A fitted model's guesses for known or invented materials (not calculations).

Y₃Fe₅ (Cmcm, orthorhombic) by ML-DFT-r2SCAN => maximum plasma frequency 2.06 eV
Zr₂CuGa₈ (C2/m, monoclinic) by ML-DFT-r2SCAN => DOS at the Fermi level 0.302 per eV per atom